Surrogate-model predictions

NiSb(101̄1) [P6₃/mmc] deposited on Fe₃Al(100) [Fm3̄m] was studied in ML-r²SCAN+rVV10, where its interface separation energy equals 3.51 J m-2.
Within ML-r²SCAN+rVV10, P63/mmc Mg(10-11) on P4/mbm Hf3Si2(110) is found to have an interface separation energy of 2.61 J m-2.
Pm-3n V3Ge(100) on Pm-3n Nb3Au(100) was studied in ML-r²SCAN+rVV10, where its interface separation energy equals 4.11 J m-2.
ScPd₃(111) [Pm3̄m] deposited on HfS₂(0001) [P3̄m1] was studied in ML-r²SCAN+rVV10 (remark: this method failed a lab check: work of separation), where its interface separation energy equals 1.21 J m-2.
Within ML-r²SCAN+rVV10, Pb(001)/Ta₂C(011̄1) (remark: this method has passed no lab check, and failed one on pairs that react) is found to have a work of interfacial separation per unit area of 1.69 J m-2.
MgGeN₂(010) [Pna2₁] deposited on NdNbO₄(010) [C2/c] was studied in ML-r²SCAN+rVV10, where its interface separation energy equals 1.98 J m-2.
Within ML-r²SCAN+rVV10, P21/m HfSe3(001) on Pbcm TlF(100) is found to have an interface separation energy of 0.28 J m-2.
Within ML-r²SCAN+rVV10, R-3m SrZrN2(10-14) on I41/a BaAu2O4(110) is found to have an interface separation energy of 1.97 J m-2.